ML-r2SCAN gives orthorhombic B₆P (space group Cmcm, orthorhombic) (absolute temperature 300 K) a lattice contribution to thermal conductivity in the isotopically pure limit of 184 W m⁻¹ K⁻¹. ML-r2SCAN predicts that MgBO2F (space group Pca21) has a static dielectric constant κ of 5.88. ML-HSE06 on a learned potential's paths gives Ba vacancy hopping in orthorhombic CuBaO₂ (space group Cmcm, orthorhombic) (ion charge: 2, path: the easiest) a diffusion energy barrier of 1.33 eV. ML-r2SCAN+D3 predicts that a-Se₇₄Si₂₆ (remark: a learned potential made the glass) has a predicted electronic gap not counting tail states of 2.16 eV. ML-r2SCAN+D3 gives a-Ga₂₄Sb₁₉Si₂₀Te₃₇ (remark: a learned potential made the glass) a formation energy per atom of -0.09 eV atom⁻¹. ML-r2SCAN predicts that gallium in platinum at 750 K has a Gibbs free energy of grain boundary segregation of -0.09 eV. ML-r2SCAN gives monoclinic MnHf₇S₈O₈ (space group C2/m, monoclinic) a static dielectric constant κ of 25.4. ML-r2SCAN gives the a-SiO₂/a-HfO₂ heterostructure with a ternary oxide interlayer of 75 cation% Nd and 25 cation% Sr (remark: a learned potential made the glass; this method failed a lab check; the HfO2 is largely crystalline) a ΔVT of -0.774 V. ML-r2SCAN+rVV10 with HSE06 band edges predicts that Zn at the Nb position in orthorhombic NbAg₃Se₂S₂ (space group Cmm2, orthorhombic) (in the growth environment that most promotes this defect) (remark: further charges may be stable) has a formation energy with the Fermi level at midgap of 2.16 eV. ML-HSE06+SOC gives Si0.53125Ge0.46875/AlAs0.875Sb0.125 on Si0.25Ge0.75(001) (remark: this method failed a lab check) a barrier height for holes going from Si₀.₅₃₁₂₅Ge₀.₄₆₈₇₅ to AlAs₀.₈₇₅Sb₀.₁₂₅ of 0.44 eV. ML-r2SCAN predicts that the a-SiO₂/a-HfO₂ heterostructure with a ternary oxide interlayer of 75 cation% La and 25 cation% Ca (remark: a learned potential made the glass; this method failed a lab check; the HfO2 is largely crystalline) has a ΔVT of -0.736 V. ML-r2SCAN gives monoclinic Zn₂SrNa₂O₄ (space group C2/m, monoclinic) (temperature: 300) a mean κ_lat at 300 K with no phonon–isotope scattering (r2SCAN phonon BTE) of 4.0 W m⁻¹ K⁻¹.